Neural-network predictions for materials that may not exist:

| Compound | Space group | Case | Theory | Remark | Result |
|---|---|---|---|---|---|
| Co | Im-3m, no. 229 | dilute Nb impurity | ML-r²SCAN | - | heat of solution ΔH_sol from the pure element 0.02 eV |
| CdPtZn2 | I4/mmm | - | ML-GGA-PBEsol | - | bulk modulus B 135 GPa |
| Ti₃MnSr₄O₁₂ | Im-3m, no. 229 | - | ML-r2SCAN+U | - | estimated band gap Eg 1.99 eV |
| In₂ZnO₄ | P2₁2₁2, no. 18 | - | ML-r2SCANh | without LO-TO splitting | top zone-centre optical mode 639 cm⁻¹ |
| Cr₂SrO₄ | C2/m, no. 12 | - | ML-r2SCAN and r2SCAN+rVV10 | - | static dielectric constant ε0 10.0 |
| junction between SrSnO₃ and LaGaₓSc₁₋ₓO₃ (x = 0.25), pseudomorphic on NdScO₃(001) | - | - | an ML model of a dielectric-dependent hybrid with spin–orbit coupling | this method failed a lab check | conduction band discontinuity ΔEc (positive if higher in the second layer) 2.65 eV |
| GaTi₃Br | Cmcm, no. 63 | (100) face | ML-RPBE | - | RPBE ΔE_ads(*Cl) -2.38 eV |
| LuN (100) (Fm-3m) covered by SnO₂ (101) (P4₂/mnm) | - | - | ML-r2SCAN+rVV10 with HSE06 band edges | - | valence band discontinuity ΔEv (positive if higher in the film) -2.64 eV |